Surrogate-model predictions

o-HfO2 (Pca21), Ta_Hf-Be_i pair
functional: ML-predicted HSE06
binding energy (positive if they attract) (Fermi level at mid-gap): -0.13 eV